However they are worded, all statements below give machine-learned estimates of the named method's results, not calculations or measurements. Some random noise has been added.

For substitutional N on the O site with a single Sb atom replacing La as its nearest neighbour in LaAlO3 (R-3c), the neutral-state binding energy expected from surrogate HSE06 is 3.7 eV.
With the surrogate HSE06 functional, the defect binding energy (pair and separate parts all uncharged, positive means bound) for a defect pair in polar orthorhombic HfO2 with F at an interstitial site next to an extra Li atom between lattice sites works out to 3.7 eV.
Note that the surrogate HSE06 pair binding strength (energy by which the neutral pair lies below its separate neutral constituents) for one Li atom in an interstitial position immediately neighbouring substitutional Ru on the Y site in bixbyite Y2O3 is 1.36 eV.
The entry for one Ag atom in place of a host Te atom in the first coordination shell of Se substituting for Mo in monolayer MoTe2 records the surrogate HSE06 defect-pair binding energy (all species neutral, positive for attraction) as about 1.09 eV.
Surrogate HSE06 | bixbyite Y2O3 with interstitial Hf sitting right next to B at a site normally held by Y | pair binding energy (energy of the isolated neutral defects minus that of the neutral pair) | 3.4 eV
[surrogate HSE06] The pairwise binding energy for an empty In lattice site and Y occupying one In site side by side in InGaAs2 (remark: all defects neutral) is 0.1 eV.
For the first-neighbour pair formed by substitutional Se on the N site and one vanadium atom in an interstitial position in bulk hexagonal BN (remark: all defects neutral), we find the surrogate HSE06 defect-defect binding energy to be 0.7 eV.
The surrogate HSE06 data give the binding energy (energy released when two neutral defects form a neutral pair) for Si3N4 (P63/m) containing an interstitial Fe atom and the Sb_N substitutional defect as nearest neighbours as 0.98 eV.
In surrogate HSE06, the binding energy (cost of moving the two defects far apart, all species neutral) associated with a complex of interstitial Pd and the Na_i defect at nearest-neighbour separation in bixbyite In2O3 is 1.21 eV.
